Estimates, from a fitted model

For each compound: ML-estimated nanoindentation hardness [GPa]; ML-estimated volume per atom [Å³/atom]; ML-estimated melting point [K]; ML-estimated bulk modulus B [GPa]
Pt-Rh compound Pt3.32Rh0.68 0.81 14.9 1800 268
LaTbGdDyHoNi5 2.87 21 1200 69
Fe2.01Mn0.0255Bi0.0045Mo2.98O8 6.2 11.1 1600 142
TbCoB4 (terbium cobalt boride) 19.4 9.8 2200 200
Ga4RuSc 5.0 16.2 1400 116
Ti-Pd-Bi compound TiPdBi 3.19 20 1300 101
Mn3S4 (manganese sulfide) 2.60 18.6 1300 54
Ni2Ge 3.81 11.6 1300 178